Machine-learning estimates, not calculations

monoclinic HfO₂ (P2₁/c), Liᵢ–Si_Hf
functional: ML-estimated hybrid DFT (HSE06)
remark: shallow levels aren't counted
transition level ε(1+/0) measured from the VBM: 4.52 eV

rutile SnO₂, defect pair of substitutional phosphorus on the tin site and substitutional rhenium on the tin site
functional: ML-hybrid DFT (HSE06)
complex binding energy (> 0 is attractive) for P_Sn• + Re_Sn• -> (P_Sn-Re_Sn)••: 0.04 eV

β-Ga₂O₃ (C2/m), Heᵢ diffusion, doubly positive
functional: ML-predicted DFT (r2SCAN)
migration barrier: 0.91 eV

Si, interstitial vanadium paired with substitutional Zn
functional: ML-estimated hybrid DFT (HSE06)
remark: shallow levels aren't counted
transition level ε(1+/0) measured from the VBM: 0.44 eV

zinc-blende ZnS (F-43m), Lu on Zn's site next to Zr on Zn's site
functional: estimated hybrid DFT (HSE06)
complex binding energy (> 0 is attractive) for Lu_Zn• + Zr_Zn•• -> (Lu_Zn-Zr_Zn)•••: -0.69 eV

α-quartz SiO₂, Liᵢ–Zn_Si
functional: estimated hybrid DFT (HSE06)
complex binding energy (> 0 is attractive) for Zn_Si× + Liᵢ• -> (Zn_Si-Liᵢ)•: 0.66 eV

SiC (P63mc), Co migration by the interstitial mechanism, 4H, charge -1
functional: estimated DFT (r2SCAN)
migration barrier: 1.79 eV

zinc blende SiGe (F-43m), Se_Ge–Ga_Ge, ordered alloy
functional: estimated hybrid DFT (HSE06)
complex binding energy (> 0 is attractive) for Ga_Ge′ + Se_Ge• -> (Ga_Ge-Se_Ge)×: 0.41 eV